ML-DFT-HSE06 gives SrBiO2Cl in Cmcm an electronic contribution to the dielectric constant of 3.73.

ML-DFT-r2SCAN predicts that the (100) surface plane of orthorhombic Sn₂Li₂O₃ in Pnma has a surface energy σ of 0.22 J/m2.